{"formula": "FeNb10PTe15V", "sg": "Pm, No. 6", "xc": "ML-DFT-r2SCAN", "estimated Eg [eV]": 0.00}
{"formula": "Ga0.71Mg0.2Ti0.09Ox glass", "xc": "ML-r²SCAN+rVV10", "remark": "a learned potential made the glass", "modulus of elasticity [GPa]": 115}